Estimates, from a fitted model

Columns: ML-estimated formation enthalpy [eV/atom]; ML-estimated thermal conductivity [W/(cm K)]; ML-estimated melting temperature [K]
NaN -0.09 0.089 727
Mn2Si5Fe3 -0.37 0.059 1460
AgAlH2PbO5 -1.47 0.0253 1046
Ta2O -1.38 0.174 2598
orthorhombic Bi3Rh (No. 62) -0.16 0.056 817
SiAl13 -0.06 0.85 901
CuO6Se0.1Sr2W0.9 -2.48 0.0245 1906
PtNa2F6 -2.27 0.0181 835